These calculated values have been blurred a little, so none is exact

Crystal & Symmetry & System & Functional & Trap level E_t − E_v (3−/−) [eV] \\
\hline
polar orthorhombic hafnia & Pca21 & H_i-Sr_Hf & approximate DFT-HSE06 & 4.73 \\